Estimates for ideal, clean interfaces

With ML-estimated r2SCAN+rVV10, we obtain for TaB2(10-11) grown on Ni3N(10-11) a work of separation per unit area of 4.41 J/m^2.